Crystal & Symmetry & Theory & Average electron effective mass [m0] \\
\hline
SrGeRuO₅ & C2/c, #15 & ML-r2SCAN meta-GGA & 1.42 \\
Pr₂MoSe₄S₁₄ & P-1, #2 & ML-r2SCAN meta-GGA & 3.5 \\
CoSc₂TiO₆ & R3, #146 & ML-r2SCAN+U & 11.7 \\
LiAc₂AgO₄ & P4/mmm, #123 & ML-r2SCAN meta-GGA & 0.58 \\